# Approximate values from a learned model for known or invented materials (not calculations)

With ML-r²SCAN+rVV10, we obtain for the MoCu$_2$S$_4$ bilayer (remark: this method failed a lab check) a work of adhesion (W$_{ad}$) of 0.282 J m-2. With ML-HSEsol, we obtain for Ba$_2$AsI (space group R-3m) a predicted bandgap energy of 1.77 eV.